Within ML-r²SCAN, Y2BO3N in P3m1 (temperature: 300) is found to have a mean lattice thermal conductivity with one isotope of each element at 300 K by the Boltzmann equation in r2SCAN of 5.8 W/(m K).

Within ML-r2SCAN+rVV10, orthorhombic KTbTe3Zn in Cmcm, No. 63 (at 300 kelvin) is found to have an isotopically pure lattice thermal conductivity of 1.08 W/(m K).

monoclinic GeNb2O6 in C2/m, No. 12 (at 300 kelvin) was studied in ML-r2SCAN+rVV10, where its isotopically pure lattice thermal conductivity equals 3.2 W/(m K).

orthorhombic H4K2Mg in C222, No. 21 (at 300 kelvin) was studied in ML-r²SCAN, where its isotopically pure lattice thermal conductivity equals 4.2 W/(m K).

Within ML-r²SCAN, rhombohedral InNaS2 in R-3m, No. 166 (at 300 kelvin) is found to have an isotopically pure lattice thermal conductivity of 3.05 W/(m K).

Within ML-r²SCAN, rhombohedral Cs16Ga4MgP8 in R-3m, No. 166 (temperature: 300) is found to have a mean lattice thermal conductivity with one isotope of each element at 300 K by the Boltzmann equation in r2SCAN of 0.280 W/(m K).

Within ML-r²SCAN, Li8Zr8Tl4CoBi4Rh7 in C2/m (temperature: 300) is found to have a mean lattice thermal conductivity with one isotope of each element at 300 K by the Boltzmann equation in r2SCAN of 3.20 W/(m K).

monoclinic AgAl2LiTe4 in Pc, No. 7 (temperature: 300) was studied in ML-r²SCAN, where its mean lattice thermal conductivity with one isotope of each element at 300 K by the Boltzmann equation in r2SCAN equals 2.14 W/(m K).

Within ML-r²SCAN, monoclinic Cl6Cs2KY in P2_1/c, No. 14 (at 300 kelvin) is found to have an isotopically pure lattice thermal conductivity of 0.35 W/(m K).

orthorhombic Mg2Np3O18Y3Zn in Pmc2_1, No. 26 (at 300 kelvin) was studied in ML-r²SCAN, where its isotopically pure lattice thermal conductivity equals 1.99 W/(m K).

Within ML-r²SCAN, rhombohedral Ca3CsO6Ru in R-3c, No. 167 (at 300 kelvin) is found to have an isotopically pure lattice thermal conductivity of 3.9 W/(m K).

Tl7Hg2PdBr2Cl11 in C2/m (at 300 K) was studied in ML-r2SCAN+rVV10, where its isotopically pure lattice thermal conductivity equals 0.33 W/(m K).

Within ML-r²SCAN, NiSeO4 in Pnma (at 300 K) is found to have an isotopically pure lattice thermal conductivity of 4.3 W/(m K).

Within ML-r²SCAN, rhombohedral Be2FO3Y in R-3c, No. 167 (at 300 kelvin) is found to have an isotopically pure lattice thermal conductivity of 6.3 W/(m K).

Within ML-r²SCAN, monoclinic Na2S3SeSiZn in Cm, No. 8 is found to have a mean lattice thermal conductivity with one isotope of each element at 300 K by the Boltzmann equation in r2SCAN of 1.50 W/(m K).

Within ML-r²SCAN, orthorhombic GeSe4Sr3 in Pmn2_1, No. 31 (temperature: 300) is found to have a mean lattice thermal conductivity with one isotope of each element at 300 K by the Boltzmann equation in r2SCAN of 1.34 W/(m K).